Estimated by a model fitted to DFT

Within estimated HSE06, the Cl_C-Cr_i complex in 4H-SiC [P63mc] (remark: shallow levels aren't counted) is found to have a transition level above valence band (+2/+1) of 2.03 eV.

Within ML-estimated HSE06, I on the O sublattice with the Y_Hf substitutional defect as its nearest neighbour in monoclinic HfO2 [P21/c] (remark: shallow levels aren't counted) is found to have a transition level for +2/0 relative to the VBM of 1.37 eV.

The 1NN complex of one W atom in place of a host Zr atom with the In-on-Zr substitution in monoclinic ZrO2 was studied in estimated HSE06 (remark: shallow levels aren't counted), where its transition level above valence band (0/-1) equals 3.74 eV.

Within estimated HSE06, As in place of one W atom paired with a V_W vacancy in 2H-WSe2 [P63/mmc] (remark: shallow levels aren't counted) is found to have a thermodynamic -1/-2 level above the valence band of 0.9 eV.